Task: estimate the ML-DFT-r2SCAN result for Ca$_{2}$NaScSe$_{4}$ [P2/m].
Answer: predicted direct band gap 1.73 eV

Task: estimate the ML-r2SCAN+rVV10 result for Sr$_{5}$N$_{2}$S$_{2}$ [C2/m] (temperature: 300 K).
Answer: percentage of κ$_{lat}$ carried by phonon coherences 10.9

Q: What does ML-r2SCAN with HSE06 band edges give for Cr on the Ge site in wurtz-stannite Ag$_{2}$CdGeS$_{4}$ (Δμ at the growth limit of lowest defect ΔH$_{f}$) (remark: further charges may be stable)?
A: The formation energy (charge +2, Fermi level at VBM) is 1.01 eV.

Task: estimate the ML-r2SCAN+rVV10 result for the (111) surface of Mg2CdS3 [Fdd2] (from the bulk band edges).
Answer: conduction band minimum below the vacuum level 3.60 eV

Task: estimate the ML-DFT-r2SCAN result for Sr$_{2}$VGeSi$_{2}$ [Fmmm].
Answer: elastic tensor component C$_{66}$ 41.9 GPa

Q: What does ML-DFT-r2SCAN give for Sc$_{2}$C$_{3}$N$_{4}$ [P$\bar{3}$m1]?
A: The largest phonon band gap is 927 1/cm.

Task: estimate the ML-DFT-r2SCAN result for Y$_{6}$Ni$_{5}$Zr [Cmmm].
Answer: smallest intraband plasma frequency 2.94 eV

Task: estimate the ML-r2SCAN+U result for NiHf(PO4)2 [P21/m] (at 300 K).
Answer: ρc_v 2.29 MJ/(m³ K)

Task: estimate the ML-r2SCAN+rVV10 result for Sr3Co3Sn6As4 [Pc].
Answer: reflectance at 450 nm 50.1 %

Q: What does ML-r2SCAN shifted to the HSE06 gap with spin–orbit coupling give for monocalcium aluminate [P2$_{1}$/m]?
A: The α$_{dir}$(589 nm) is 0.0 per μm.

Task: estimate the ML-PBE0, of the electrons alone, at long wavelengths result for cesium pertechnetate [Cmc2$_{1}$].
Answer: refractive index n 1.578

Task: estimate the ML-DFT-r2SCAN result for Ta$_{2}$NbC$_{3}$ [P6$_{3}$/mmc].
Answer: resistivity scaling figure of merit ρλ for the best axis 13.5 ×10⁻¹⁶ Ω m²

Task: estimate the ML-DFT-r2SCAN result for KGa$_{3}$ClO$_{7}$ [R3m].
Answer: atomic volume 13.4 Å3/atom

Task: estimate the ML-DFT-r2SCAN result for Ni$_{4}$Ag [Imma].
Answer: absorptive part of the interband relative permittivity at 2 eV 17.0

Q: What does ML-DFT-r2SCAN give for Ba$_{3}$SnTe [Pnma]?
A: The vibrational free energy at 200 K is -36.6 meV/atom.

Q: What does ML-r2SCAN+rVV10 give for Be$_{2}$Zn$_{2}$TeSe$_{2}$O [P6$_{3}$/m] (temperature: 300 K)?
A: The percentage of the inverse lifetime of heat-carrying phonons due to four-phonon collisions is 8.9.